Estimates from a network trained on simulations (not simulated directly)

Calculations on BaSrS2 (barium strontium sulfide) (P4/nmm) with ML-r2SCAN+rVV10 (remark: without LO-TO splitting) yield a top optical phonon of 246 cm⁻¹.
With ML-r2SCAN, we obtain for a La3Y9MnGa3C6(100) slab (P1) a work function of 2.80 eV.
With an ML model of a learned potential, we obtain for amorphous Mg62Si20Al18 oxide a density of 2.82 g/cm³.
Calculations on N incorporated on the O sublattice (NO) in hexagonal Na2CO3 with ML-r2SCAN with HSE06 band edges (remark: further charges may be stable) yield a transition level above valence band (+1/0) of 0.04 eV.
With ML-r2SCAN, we obtain for Sc7In3C6N18 (P-1) a mean linear thermal expansion at 300 K of 7.9 ppm/K.
Calculations on HfNi7P2 (hafnium nickel phosphide) (I4/mmm) with ML-optB86b-vdW yield an estimated band gap of 0.00 eV.
With ML-r2SCAN, we obtain for intermetallic Fe2AgAl (P4/mmm) a plasma frequency of 5.49 eV.
Calculations on the (010) surface plane of CaMnPt2O6 (calcium manganese platinum oxide) (Cmmm) (from the bulk band edges) with ML-HSE06 yield an ionization potential of 4.90 eV.
Calculations on a Ca contact to AlP(110) with ML-r2SCAN yield an interface energy of -1.82 J/m².
With ML-r2SCAN with hybrid band edges, we obtain for the GaN–a-Si0.6Hf0.4O1.71N0.19 interface (remark: a learned potential made the glass; this method failed a lab check) an electron barrier of 2.93 eV.
With ML-r2SCAN+rVV10, we obtain for Ga(001) [Cmce] on a HfGeTe4(010) [Cmc21] substrate (remark: this method failed a lab check) a work of separation of 0.45 J/m².
Calculations on bilayer TiTeSe with ML-r2SCAN+rVV10 (remark: this method failed a lab check) yield a work of separation of 0.331 J/m².
Calculations on amorphous Ta0.66Ba0.22Ti0.08Si0.04O2.11 with ML-r2SCAN (remark: a learned potential made the glass) yield a static dielectric constant of 16.9.
With ML-r2SCAN+rVV10 with HSE06 band edges, we obtain for the YAlO3(001)/Ni(001) interface an electron barrier of 3.47 eV.
Calculations on a PdGe2N3(10-1) slab (P21/m) with ML-r2SCAN yield a surface energy of 0.87 J/m².
Calculations on β-In0.5Ga1.5O3/β-Al1.25In0.5Ga0.25O3 on β-Al0.25In0.25Ga1.5O3(−201) with an ML model of a dielectric-dependent hybrid with spin–orbit coupling (remark: this method failed a lab check) yield a hole barrier from the first layer into the second of 0.25 eV.
Calculations on Zn3Al6SiP4Se8 (I-4) with ML-r2SCAN yield an estimated band gap of 2.24 eV.
With ML-r2SCAN, we obtain for the (010) surface of Zr3NiSi (Cmmm) a surface energy of 1.82 J/m².
With ML-r2SCAN, quasi-harmonic to first order, we obtain for AlV3Fe2Te6 (aluminum vanadium iron telluride) (P1) a mean linear thermal expansion at 300 K by r2SCAN of 12.3 10⁻⁶/K.
With ML-r2SCAN+U, we obtain for Ni2Cr2GeO6 (C2/m) a bulk modulus of 179 GPa.
Calculations on PaSeBr2 (P21/m) (at 300 K) with ML-r2SCAN+rVV10 yield an isotopically pure lattice thermal conductivity of 1.46 W/(m K).
With ML-HSE06 with spin–orbit coupling, we obtain for GaAs0.625Sb0.375/Al0.25Ga0.75As0.5625Sb0.4375 on InP(001) (remark: this method failed a lab check) an electron barrier from the first layer into the second of 0.28 eV.
Calculations on Ni2Ta11Se8 (nickel tantalum selenide) (Pnnm) with ML-r2SCAN yield a shear modulus of 50 GPa.
With ML-r2SCAN+rVV10, we obtain for amorphous Hf82Si12Al6 oxynitride with 37% N (remark: a learned potential made the glass) a density of 8.90 g/cm³.